Approximate values from a learned model for known or invented materials (not simulated directly):

We ran ML-r2SCAN on Hf2Co3Ru (P6_3/mmc, no. 194) and found that its ρ·λ is 20.1 ×10⁻¹⁶ Ω m². We ran ML-r2SCAN on LaMgNi10 (Pmmm, no. 47) and found that its ρ × λ (best axis) is 10.6 ×10⁻¹⁶ Ω m². When Im-3m Na(110) on Cmc21 Ag2GeS3(100) is calculated with ML-r2SCAN+rVV10 with HSE06 band edges (remark: this method failed a lab check), the p-type Schottky barrier is 1.51 eV. We ran ML-HSE06 on SrMg5O6 (C2/m, no. 12) and found that its electronic part of the polarisability (αel) is 12.4 Å³ per formula unit. When ZnSiAl5 (P4/mmm, no. 123) is calculated with ML-r2SCAN, the reflectivity for light of wavelength 650 nm is 80.9 %. When NaCl (Fm-3m, no. 225) is calculated with ML-r2SCAN+rVV10, the splitting between the lowest and second-lowest conduction bands is 3.57 eV. When Ta6MoPt (P4_122, no. 91) is calculated with ML-r2SCAN, the imaginary part of the dielectric constant due to interband transitions at 3 eV is 17.8. We ran ML-r2SCAN on LaPdAs (P2_13, no. 198) and found that its crystal density is 7.60 g cm⁻³.